compound  method  ρ [g/cm3]
amorphous Sb74La26 oxynitride with 10% N  an ML model of a learned potential  5.24